Machine-learning estimates, not calculations

Q: What does surrogate HSE06 give for the N-on-O substitution next to Na at an interstitial site in monoclinic HfO2?
A: The charge-neutral pair binding energy is 4.3 eV.